Estimates, from a fitted model

# ML-estimated band gap [eV]; ML-estimated linear thermal expansion coefficient [10⁻⁶/K]; ML-estimated Young's modulus [gigapascals]; ML-estimated volume per atom [Å³]; ML-estimated Debye temperature [K]
CuGe0.94Sn0.06O3 | 3.4 8.0 83 12.15 362
Sr3As1.58B0.42O2.76 | 1.9 15.2 77 21.2 300
Cu0.68Fe0.32O | 1.4 8.1 104 10.85 365
AlRbTe3O8 | 4.0 17.0 58 16.44 269
Hg0.999Eu0.001ClI (space group Pnma) | 3.1 36.7 16.3 34.1 101
Sn6Gd6LiK3S23 | 2.2 14.6 46.3 24.8 230
Bi0.5Sb1.5Se2.73S0.27 | 1.0 17.5 38.8 26.9 175
PrCs2KBr6 | 5.1 34.1 17.6 40.8 126
Mg2Ge0.5Sn0.5Se4 | 1.9 12.2 55 24.6 245
CsZr0.4W1.6O6 | 3.5 11.9 91 15.81 283
Sr1.54La0.46FeSbO6 | 2.1 8.7 187 12.94 481
SrSn0.2Al0.8O3 | 4.9 9.6 169 12.74 513
In2Te0.04O2.96 | 3.2 8.6 167 12.98 409
cubic Ga0.796In0.204As0.2Sb0.8 (space group No. 216) | 0.54 6.6 78 28.3 259
Ag3B6ClO10 | 3.9 11.2 106 11.10 436
AlP0.3Sb0.7 | 1.7 4.3 88 26.1 334
trigonal NaNb2.97Ta0.03Te2O12 (space group No. 164) | 3.6 10.9 99 14.01 357
Zn6P7 | 1.3 10.4 121 17.71 385
cubic Si0.52Sn0.48 (space group No. 227) | 0.8 4.0 100 26.4 339
Lu2SrS4 | 3.0 11.4 91 23.4 277
Ga2B3HO8 | 5.7 8.3 165 8.98 611
GaKSiO4 | 6.3 12.2 76 14.71 414
SiIn | 0.57 11.8 74 22.9 259
K4Te3 | 1.2 32.2 19.5 39.5 155